Values estimated by a neural network for known or invented materials

ML-r2SCAN+rVV10 with HSE06 band edges predicts that Pd (001) bonded to BN (110) (zinc blende type) has an electron barrier of 3.2 eV.

ML-r2SCAN+rVV10 with HSE06 band edges gives TiN (001) bonded to lithium metasilicate-structured Li<sub>2</sub>SiO<sub>3</sub> (100) an electron barrier of 1.9 eV.

ML-r2SCAN+rVV10 with HSE06 band edges gives NiAl(110) on LaInO3(010) (orthorhombic perovskite structure) an electron barrier of 1.5 eV.

ML-r2SCAN+rVV10 with HSE06 band edges predicts that Ta (110) bonded to Si<sub>3</sub>N<sub>4</sub> (10−10) (β-silicon nitride type) has an electron barrier of 3.0 eV.

ML-r2SCAN+rVV10 with HSE06 band edges predicts that Pb (111) bonded to rock salt-structured KBr (001) has an electron barrier of 2.5 eV.

ML-r2SCAN+rVV10 with HSE06 band edges gives Ca (111) bonded to spinel-structured ZnAl<sub>2</sub>O<sub>4</sub> (001) an electron barrier of 1.2 eV.

ML-r2SCAN+rVV10 with HSE06 band edges gives Au (001) bonded to rock salt-structured CaO (001) an electron barrier of 3.4 eV.

ML-r2SCAN+rVV10 with HSE06 band edges predicts that Ir (111) bonded to orthorhombic perovskite-structured CaTiO<sub>3</sub> (001) has an electron barrier of 0.6 eV.

ML-r2SCAN+rVV10 with HSE06 band edges predicts that Cd (0001) bonded to cubic perovskite-structured KMgF<sub>3</sub> (110) has an electron barrier of 3.1 eV.

ML-r2SCAN+rVV10 with HSE06 band edges gives Rh (111) bonded to fluorite-structured PbF<sub>2</sub> (111) an electron barrier of 2.7 eV.

ML-r2SCAN+rVV10 with HSE06 band edges predicts that Zn(0001) on Sc2O3(110) (bixbyite structure) has an electron barrier of 2.1 eV.

ML-r2SCAN+rVV10 with HSE06 band edges predicts that Sb (0001) bonded to TiO<sub>2</sub> (101) (rutile type) has an electron barrier of 0.5 eV.